Machine-learning estimates, not calculations

monoclinic ZrO2, Ba_Zr-Re_Zr pair; estimated HSE06; binding energy (positive if they attract) (Fermi level at the host's own trapped hole's level) -0.55 eV
3C-SiC, N occupying one Si site and the Fe_i defect side by side; ML-predicted HSE06; complex binding energy with E_F at the valence band's top -0.01 eV
α-Al2O3, complex of F occupying one O site and Cr at an interstitial site at nearest-neighbour separation; estimated HSE06; complex binding energy for total charge +1 0.41 eV
HfSiO4 (I41/amd), one Na atom in place of a host Si atom paired with Y on the Hf sublattice at nearest-neighbour distance; ML-predicted HSE06; energy lowering upon pairing, Na_Si(+1) + Y_Hf(-1) → Na_Si–Y_Hf(0) 0.53 eV
HfZrO4 (Pc), Al_Hf-Ba_Zr pair, an ordered alloy; estimated HSE06; binding energy with the Fermi level at the conduction band's bottom 0.34 eV
wurtzite GaN (P63mc), C on Ga's site next to interstitial Fe; estimated HSE06; equilibrium binding energy at mid-gap 0.83 eV
diamond, nearest-neighbour configuration of an interstitial H atom and Ga substituting for C; ML-predicted HSE06; binding energy (positive if they attract) (Ga_C(-1) + H_i(-1) → Ga_C–H_i(-2)) -1.27 eV
polar orthorhombic HfO2, nearest-neighbour pair of N occupying one O site and a single Fe atom replacing Hf; ML-predicted HSE06; binding energy of the -2 complex -0.1 eV
zinc-blende CdTe (F-43m), interstitial Co next to interstitial vanadium (V, which isn't a vacancy); surrogate HSE06; Eb for Co_i^• + vanadium_i^• → (Co_i-vanadium_i)^•• (positive = bound) -0.05 eV
CuAu-I ordered InGaAs2, Ga_In-Ti_Ga complex, an ordered alloy; ML-estimated HSE06; neutral-state association energy -0.01 eV
Si2N2O (Cmc21), La occupying one Si site and the Te-on-O substitution on neighbouring sites; surrogate HSE06; binding energy for E_F pinned at mid-gap 0.67 eV
rhombohedral LaAlO3, nearest-neighbor pair of a Zr_Al substitution and La at an O site; ML-predicted HSE06; complex binding energy with E_F at the valence band's top -0.46 eV
hexagonal La2O3, nearest-neighbor pair of a Cr atom at an interstitial site and Y in place of one La atom; ML-predicted HSE06; binding energy (positive if they attract) (Y_La(0) + Cr_i(-1) → Y_La–Cr_i(-1)) 0.3 eV
wurtzite AlN (P63mc), Al_i interstitial beside Sc in place of one Al atom; surrogate HSE06; neutral complex dissociation energy 0.86 eV
ZrSiO4 (I41/amd), nearest-neighbor pair of substitutional Ti on the Zr sublattice and La in place of one Zr atom; ML-estimated HSE06; binding energy (positive if they attract) (Fermi level at the valence band's top) 0.17 eV
bulk 2H-MoS2, complex of a F_S substitution and a Be atom at an interstitial site; ML-estimated HSE06; association energy for F_S(0) + Be_i(+1) → F_S–Be_i(+1) 1.29 eV
cubic ZnTe, nearest-neighbor pair of tin substituting for zinc and iron at a zinc site; estimated HSE06; binding energy (attraction positive) for Fe_Zn(0) + Sn_Zn(0) → Fe_Zn–Sn_Zn(0) 0.16 eV
h-BN, C on N's site next to Hf on B's site; estimated HSE06; binding energy (positive if they attract) (Fermi level at mid-gap) 1.75 eV
β-Ga2O3, F_O-Cu_i complex; ML-predicted HSE06; complex binding energy for total charge +3 -0.77 eV
zinc-blende GaAs, F_i interstitial beside Be substituting for Ga; ML-predicted HSE06; fixed-charge binding energy for Be_Ga(-1) + F_i(-1) → Be_Ga–F_i(-2) -0.3 eV
zinc-blende AlAs, nearest-neighbour configuration of C at a site normally held by As and Nb substituting for Al; estimated HSE06; binding energy of the +1 complex 0.86 eV
InGaZnO4 (P2/m), Sb_Zn substitutional defect paired with interstitial Co at nearest-neighbour distance, an ordered alloy; ML-estimated HSE06; binding energy of the complex formed via Sb_Zn(+1) + Co_i(+1) + e⁻ → Sb_Zn–Co_i(+1) -0.14 eV
wurtzite BeO (P63mc), nearest-neighbor pair of interstitial O and a Ga atom occupying an O site; ML-predicted HSE06; binding energy (positive if they attract) (between neutral defects) 3.3 eV
bixbyite In2O3, Be_i defect with an extra F atom between lattice sites as its nearest neighbour; ML-estimated HSE06; equilibrium binding energy at mid-gap 1.24 eV
β-Si3N4, Mn interstitial next to Ti occupying one Si site; estimated HSE06; binding energy with the Fermi level at mid-gap 0.88 eV
zinc-blende GaSb, Mg_Ga-V_Ga complex; surrogate HSE06; binding energy of the pair in charge state 0 0.37 eV
rutile SnO2 (P42/mnm), 1NN complex of one Li atom in place of a host Sn atom with the F_i defect; ML-estimated HSE06; binding energy associated with Li_Sn(-1) + F_i(-1) → Li_Sn–F_i(-2) 1.07 eV
alpha-quartz SiO2 (P3221), Te at an O site beside Hf in place of one Si atom; surrogate HSE06; neutral binding energy 0.44 eV
zincite (ZnO), Lu on Zn's site next to Si on Zn's site; estimated HSE06; charge-conserving binding energy for Lu_Zn(+1) + Si_Zn(+2) → Lu_Zn–Si_Zn(+3) -0.89 eV
silicon, Mn_i interstitial beside a carbon interstitial; ML-estimated HSE06; neutral complex dissociation energy 2.25 eV